Estimates for ideal, clean interfaces

| formula | functional | remark | work of separation [J/m²] |
|---|---|---|---|
| Y(0001)–B-terminated TiB2(0001) (aluminium diboride structure) interface | ML-estimated r²SCAN+rVV10 | this method has passed no lab check, and failed one on pairs that react | 5.2 |
| InSe(0001) (R3m) deposited on Sr3P2O8(0001) (R-3m) | ML-estimated r²SCAN+rVV10 | - | 0.3 |
| AlF3(10-11) (R-3c) deposited on K2Te(111) (Fm-3m) | ML-estimated r²SCAN+rVV10 | - | 0.3 |
| MgTe2O5(001) (Pbcn) deposited on HfO2(110) (Pca21) | ML-estimated r²SCAN+rVV10 | - | 1 |